Estimated by a model fitted to DFT

Calculations on the interstitial Ti atom carrying total charge 0 in WSe2 [P63/mmc] (bulk 2H) with estimated r2SCAN yield a migration enthalpy of 1.49 eV.
Calculations on N-site W with an adjacent N vacancy in TiN (rock-salt) with estimated r2SCAN yield a hopping barrier for long-range diffusion of 3.74 eV.